Estimates, from a fitted model

# ML-estimated energy gap [electron volts]; ML-estimated volume per atom [Å³]; ML-estimated melting point [K]; ML-estimated Debye temperature θ_D [K]
Bi0.4La1.6Te1.857S1.142 0.59, 29.9, 1600, 210
La0.9Ga0.1As0.85Sb0.15 0.37, 28.4, 1900, 260
CeK₂P₂S₈ 2.36, 26.0, 1100, 230
MnP₀.₉₅F₀.₀₅Se₃ 2.37, 23.7, 1100, 200
Na₁.₈Li₀.₂Zn₂S₃ 3.44, 20.2, 1200, 310
Rb₀.₁₇Cs₀.₈₃SnI₃ 1.32, 45.1, 690, 120
InYSr₂Te₅ 1.42, 33.6, 1300, 180
Cd₀.₀₆In₀.₉Te₀.₁As₀.₉₄ 0.55, 28.3, 1100, 230